In place of calculations or measurements, all entries below give a machine-learned model's estimate of what the named method would yield. Some random noise has been added.

The table lists the estimated r2SCAN+rVV10 relaxed separation work (lower of the values for leaving the impurity on the film or on the substrate) for the interface between Co (0001) and Ti-terminated tetragonal perovskite-structured PbTiO3 (100) containing hydrogen at a coverage of 0.42 ML (remark: this method failed a lab check: a work of adhesion's change between two substrates) as 1.0 J/m².
If you need the E_bind (energy released on pairing) for neutral defects for Cu on Si's site next to interstitial Na in diamond cubic Si (Fd-3m), estimated HSE gives 1.35 eV.
Our estimated HSE estimate of the complex binding energy (neutral defects, positive means attraction) for a complex of hydrogen in an interstitial position and a substitutional rhenium impurity in diamond-cubic Ge is 1.9 eV.
As for an overlayer of Cr (110) on rock salt-structured NaF (001) with carbon at 0.60 monolayer coverage at the buried interface (remark: not checked against measurements), the work of adhesion (energy per area to part the interface into relaxed surfaces, leaving the impurity where the energy is lower) with estimated r²SCAN comes out at about 0.3 J/m².
For reference, the estimated HSE binding energy of the added interstitial for a vacancy whose nearest neighbours include three In in diamond cubic Si (Fd-3m) with an interstitial titanium atom attached (remark: all defects neutral) is 1.25 eV.
For a system consisting of the Cu_i defect at the interface that SiGe (110) forms with TaN (remark: an idealized interface), the estimated r²SCAN interface segregation energy is -1.68 eV.
If you need the pair binding energy (neutral pair from neutral constituents, isolated defects minus complex) for the Ti_i–C_O center in corundum (Al2O3), estimated HSE gives about 7.41 eV.
For the Sc(Si)–Sc(Si) center in diamond cubic Si, the pairing energy (neutral defects, energy released on pairing) at the estimated HSE level of theory is about 2.8 eV.
For the E_bind (neutral defects, energy cost of separating the pair) of the V_Si–Mg_Si center in diamond cubic silicon, estimated HSE yields about 2.7 eV.
[estimated HSE] The binding energy E_b (neutral pair from neutral constituents, positive if bound) for interstitial Na next to interstitial vanadium in diamond-cubic Ge (Fd-3m) is 1.1 eV.
At the estimated r²SCAN level, the interface segregation energy (lowest-energy interface site minus semiconductor bulk site) for the Sc_i defect at an interface site in the Nb3Ir (relaxed from COD 4124664)/Si (111) stack (remark: an idealized interface) is -2.88 eV.
If you need the binding energy for neutral defects (> 0 is attractive) for a vacancy complexed with interstitial Pd (V_Ge–Pdᵢ) in α-germanium, estimated HSE gives 2.4 eV.
The estimated HSE functional places the overall binding energy for a vacancy with one Be and two Mg on neighbouring lattice sites in silicon (remark: all defects neutral) at 5.28 eV.
For a film of Ta (110) on BaO-terminated cubic perovskite-structured BaTiO3 (001) with hydrogen impurities at 6.3e14 cm⁻² at the interface (remark: this method failed a lab check: a work of adhesion's change between two substrates), the estimated r2SCAN+rVV10 work of separation (relaxed separated slabs minus the joined interface, per unit area, with the impurity on its preferred side) is 0.69 J/m².
The table lists the estimated r²SCAN segregation energy per dopant atom for zirconium at an interstitial site at the ScGe/Si (110) interface (remark: an idealized interface) as -2.1 eV.
System: a pair made of Br at the Te position and a Na interstitial in cubic ZnTe; functional: estimated HSE; binding energy (neutral pair from neutral constituents, positive if bound): 0.5 eV.
Density functional theory with estimated r²SCAN puts the energy of segregation (dopant at the optimal interface site minus dopant in the semiconductor) for the Na (bcc)/Si (001) heterointerface hosting substitutional zinc on the Si site (remark: an idealized interface) at -1.4 eV.
